Properties predicted by machine learning for real and hypothetical materials

Task: estimate the ML-r2SCAN+rVV10 result for Cs6InP3 [P1].
Answer: formation energy -0.48 eV/atom

Task: estimate the ML-r2SCAN+rVV10 result for the hexagonal MoS2(0001)/tetragonal Ba2CaWO6(001) interface (remark: this method failed a lab check).
Answer: work of separation W_sep 0.47 J/m²